Learned estimates of DFT results for possibly hypothetical materials (not first-principles results)

Calculations on non-crystalline B₂O₃/ZrO₂-doped TiO₂ (9.9 mol% B₂O₃ and 3.3 mol% ZrO₂) with ML-r²SCAN with HSE06's shift (remark: a learned potential made the glass; this method failed a lab check) yield a predicted band gap energy by the Tauc method of 4.0 eV.